Neural-network predictions for possibly hypothetical materials (not calculations)

1. Bi2 S2 V3 [C2/m], (001) surface plane: ML-DFT-r2SCAN DFT-r2SCAN adsorption energy of atomic oxygen 0.24 eV